Compound & Space group & Theory & Modulus of rigidity [GPa] \\
\hline
ordered Ba$_{0.125}$Sr$_{0.875}$Ag$_3$ & Pca2$_1$, no. 29 & ML-r²SCAN & 19.8 \\